These calculated values have been blurred a little, so none is exact

SiC (space group P63mc), substitutional Sn on the Si sublattice diffusing with a Si vacancy with charge -2, 4H, unpaired electrons: 2
functional: approximate r2SCAN
energy barrier for diffusion (excluding formation) (within the (0 0 1) plane): 2.91 eV

Al2O3, Pt_int^+2, θ-phase
functional: approximate r2SCAN
hopping barrier for long-range diffusion (along [0 1 0]): 0.98 eV

BN, interstitial C in charge state 0, hexagonal, unpaired electrons: 2
functional: approximate r2SCAN
rate-limiting migration barrier (within the (0 0 1) plane): 0.79 eV

crystalline InGaZnO4, with Ga and Zn ordered in rows, Sb on interstitial sites in the +5 charge state
functional: approximate r2SCAN
remark: In r2SCAN a form with the displaced host atom further from the guest, or the host further rearranged, lies up to 0.8 eV below the lowest compact form; The lowest form's or the saddle's largest moves, in the smaller cell and then in HSE06, add up to over 0.8 Å, so HSE06's value is less sure
rate-limiting migration barrier (along [0 1 0]): 2.41 eV